Estimated by a model fitted to DFT

Compound; Case; Theory; Result
monoclinic ZrO2; Te on O's site next to interstitial O; surrogate HSE06; binding energy at E_F = the conduction band's bottom 0.64 eV
4H-SiC; In-on-C substitution with Ag at a site normally held by Si as its nearest neighbour; ML-estimated HSE06; complex binding energy, Ag_Si(0) + In_C(0) → Ag_Si–In_C(0) 2.47 eV
monoclinic HfO2; mobile interstitial Si in charge state 0; surrogate r2SCAN; migration barrier 2.25 eV